Estimates, from a fitted model

# ML-estimated static relative permittivity
R3m TlCS, 14.9
TaTmSnO$_6$, 19.1
MnCoSe$_2$, 15.3
Nd$_6$Cu$_9$Si$_2$O$_{22}$, 13.4
DyP$_3$C$_3$BrNO$_{13}$, 5.4
Mg$_{0.9}$Zn$_{0.1}$V$_2$O$_6$, 11.2
Sr$_3$FeNb$_3$O$_{12}$, 29.0
CaTiNb$_2$O$_8$, 32.8
Sr$_4$PrB$_3$O$_{10}$, 11.1
CsTl(SO$_4$)$_2$ (R32, #155), 8.0
P4322 KZnNbO4, 10.3
BH$_2$O$_5$P (P-1, #2), 4.75
K$_9$Zn$_4$F$_{17}$, 7.5
Sr$_{1.92}$Nd$_{0.04}$Pb$_{0.04}$Mn$_{0.3}$Mg$_{0.7}$Ge$_2$O$_7$, 10.0
La$_2$Nd$_6$B$_2$W$_2$S$_{21}$, 16.8
LuAg3P2O8, 10.2
Sm$_2$CoO$_4$ (I4/mmm, #139), 23.9
KEuSe$_2$O$_8$, 8.2
NdV$_5$O$_{14}$, 13.9
InSi3N5, 9.8
Dy$_3$Nb$_3$MoO$_{14}$, 21.5
RbBeAlSiO$_5$, 6.4
C2/m Ba2LuTaO6, 32.9
Ba$_4$NdBi$_3$O$_{10}$, 32.0